Surrogate-model predictions for known or invented materials (not first-principles results):

With ML-r²SCAN, we obtain for YZn5CuAg2 (I4cm, tetragonal) a bulk resistivity at room temperature of 15.7 μΩ cm.
With ML-PBEsol, we obtain for Hf2Mn3Ge (P-1, triclinic) a bulk resistivity at room temperature of 143 μΩ cm.
With ML-r²SCAN, we obtain for Hf7GeN8 (Fm-3m, cubic) a bulk resistivity at room temperature of 41.1 μΩ cm.
With ML-r²SCAN, we obtain for LaPd3B (P4mm, tetragonal) a bulk resistivity at room temperature of 12.6 μΩ cm.
With ML-PBEsol+SOC, we obtain for CaYCuZn (F-43m, cubic) a bulk resistivity at room temperature of 23.2 μΩ cm.
Calculations on LaZn4In2Ga4Pt (Imm2, orthorhombic) with ML-r²SCAN yield a bulk resistivity at room temperature of 24.3 μΩ cm.
With ML-r²SCAN, we obtain for ScZr5C5 (C2/m, monoclinic) a bulk resistivity at room temperature of 29.8 μΩ cm.
With ML-r²SCAN, we obtain for V5Si4 (P41212, tetragonal) a bulk resistivity at room temperature of 135 μΩ cm.
With ML-r²SCAN, we obtain for Ti3Be4C5 (R-3m, rhombohedral) a bulk resistivity at room temperature of 14.0 μΩ cm.
With ML-PBEsol, we obtain for Mg3In2Bi (P4/mmm, tetragonal) a bulk resistivity at room temperature of 11.2 μΩ cm.
Calculations on TiBeC (P63/mmc, hexagonal) with ML-r²SCAN yield a bulk resistivity at room temperature of 10.3 μΩ cm.
With ML-r²SCAN, we obtain for Y6ScSe8 (Fm-3m, cubic) a bulk resistivity at room temperature of 38.8 μΩ cm.
With ML-PBEsol, we obtain for Mg7Fe8Si21Ni24Ge4 (I4/mmm) a bulk resistivity at room temperature of 40.3 μΩ cm.
With ML-r²SCAN, we obtain for Mg2V10Al4C5 (P-3m1, trigonal) a bulk resistivity at room temperature of 37.3 μΩ cm.
With ML-r²SCAN, we obtain for Al5Sn6Bi (I4mm, tetragonal) a bulk resistivity at room temperature of 18.5 μΩ cm.
Calculations on Ti5InSb3 (Pm) with ML-PBEsol+SOC yield a bulk resistivity at room temperature of 94 μΩ cm.